Predictions of a model fitted to DFT for known or invented materials (not calculations):

Compound; Space group; Functional; Predicted band gap [eV]
Li2MgTi4Pt4Bi4; P-42m; ML-r2SCAN; 0.61